Neural-network predictions for possibly hypothetical materials (not first-principles results):

When Th vacancy in ThOTe (P4/nmm) (in the growth that favours it most) is calculated with ML-r2SCAN with HSE06 band edges (remark: further charges may be stable), the formation energy with Fermi level in mid gap is 2.38 eV.
We ran ML-DD-RSH-CAM with spin-orbit coupling on Cd3Zn8SnTe12 (P1) and found that its estimated band gap is 1.41 eV.
When a Ge atom occupying a H lattice site (Ge_H) in monoclinic C₃H₉Cl₃GaOP (Cc) is calculated with ML-HSE06 (remark: further charges may be stable), the transition level above valence band (+1/0) is 2.59 eV.
When a F atom occupying a Se lattice site (F_Se) in orthorhombic As2 Cs1 Se3 (Pnma) (in the growth that favours it most) is calculated with ML-r2SCAN+rVV10 with HSE06 band edges (remark: further charges may be stable), the formation energy with Fermi level in mid gap is 0.94 eV.
We ran ML-r²SCAN on BaNi (R-3m) and found that its mean linear thermal expansion at 300 K is 16.6 ppm/K.
We ran ML-r²SCAN on the neutral Sb vacancy (V_Sb) in tetragonal Hf2 Sb1 (I4/mmm) (Sb-rich) and found that its formation energy is 3.83 eV.
When CaSi deposited on H-terminated diamond(110) is calculated with ML-r2SCAN with HSE06 band edges (remark: this method failed a lab check), the electron barrier is 3.73 eV.
When cubic Al6 Mg4 O13 (I4̄3m) is calculated with ML-r²SCAN, the static dielectric constant is 5.62.
When GaN covered by amorphous TiO₀.₄₄N₁.₀₄ is calculated with ML-r2SCAN with hybrid band edges (remark: a learned potential made the glass; this method failed a lab check), the electron barrier is -0.07 eV.
We ran ML-r²SCAN on orthorhombic Nb2 O7 U1 (Cmcm) and found that its bulk modulus is 187 GPa.
We ran ML-r²SCAN on the (110) surface of NaSnO(VO4) (C2/c) (from the bulk band edges) and found that its ionization potential is 8.26 eV.
We ran ML-r2SCAN+rVV10 on gallium-indium-antimony-selenium glass (19 at.% Ga, 10 at.% In, 39 at.% Sb and 32 at.% Se) (remark: a learned potential made the glass) and found that its density is 5.63 g/cm³.
We ran ML-HSE06+SOC on the Si/Si₁₋ₓGeₓ (x = 0.1875) heterojunction grown on Ge₀.₉₆₈₇₅Sn₀.₀₃₁₂₅(001) (remark: this method failed a lab check) and found that its hole barrier from the first layer into the second is -0.09 eV.
We ran ML-HSE06 on a learned potential's paths on S migration by the vacancy mechanism in BaS (Fm-3m) (charge: -2, path: the easiest) and found that its migration barrier is 1.51 eV.
We ran ML-r²SCAN on the (1-10) surface of Tl16Ge7O20(PO4) (P1) and found that its surface energy is 0.22 J/m².
We ran ML-r²SCAN on an IrPd gate electrode on amorphous HfO₂ (remark: a learned potential made the glass) and found that its unrelaxed work of separation is 1.34 J/m².
When tetragonal La1 Pt1 Sc1 (P4/nmm) is calculated with ML-r²SCAN, the resistivity at 300 K is 66 μΩ cm.
We ran ML-r²SCAN on cubic As1 Cu3 H1 N1 Sr2 (Fd3̄m) and found that its static dielectric constant is 20.5.
We ran ML-r²SCAN on the neutral Ac vacancy (V_Ac) in cubic Ac2 Ca1 O9 Ru1 Si1 (P2₁3) (Ac-rich) and found that its formation energy is 11.92 eV.
We ran ML-r²SCAN on monoclinic Au2 Ba3 P2 Po3 Th1(010) (Pm) and found that its surface energy is 0.54 J/m².
We ran ML-r2SCAN+U on triclinic Co1 Cu2 F6 (P1̄) and found that its estimated band gap is 1.53 eV.
We ran ML-r2SCAN+U on Ca2ScNbO6 (P21/c) and found that its mean linear thermal expansion at 300 K is 8.5 ppm/K.
We ran ML-r²SCAN on Mg2ZrAl (P4/mmm) and found that its plasma frequency is 4.31 eV.
We ran an ML model of the study of a defect (r2SCAN, against HSE06's band edges) on a Ca atom occupying a Nd lattice site (Ca_Nd) in trigonal Ba1 H12 Ir2 Nd2 Te1 (P3̄m1) (remark: further charges may be stable) and found that its defect's formation energy in mid-gap, under the growth that favours it is 0.91 eV.
We ran ML-r2SCAN+rVV10 on arsenic-antimony-selenium glass (45 at.% As, 20 at.% Sb and 35 at.% Se) (remark: a learned potential made the glass) and found that its Young's modulus is 21.1 GPa.
When the S vacancy (V_S) in rhombohedral Rb1 S2 Sc1 (R3̄m) is calculated with ML-r2SCAN+rVV10 with HSE06 band edges (remark: further charges may be stable), the transition level above valence band (+1/0) is 2.57 eV.
We ran ML-r²SCAN on tetragonal Ag4 Al1 B8 Ga2 La3 (P4/n) and found that its plasma frequency is 3.21 eV.
We ran ML-r²SCAN on orthorhombic Ni1 Pt1 Ru1 V1 (Fmm2) and found that its bulk modulus is 261 GPa.
When Si2Ni3Bi3Pt2 (P6/mmm) is calculated with ML-PBEsol, the formation energy is -0.28 eV per atom.
We ran ML-r²SCAN on monoclinic B1 Bi1 Ge1 O5 (C2/c) and found that its mean electron effective mass is 1.13 electron masses.
We ran ML-r²SCAN on monoclinic C10 Ge2 Sb3 Th10 (P2₁/m) and found that its bulk modulus is 96 GPa.
We ran ML-r2SCAN with HSE06 band edges on Li at an interstitial site (Liᵢ) in trigonal N2 Zn1 Zr1 (P3m1) (in the growth that favours it most) (remark: further charges may be stable) and found that its formation energy with Fermi level in mid gap is 1.19 eV.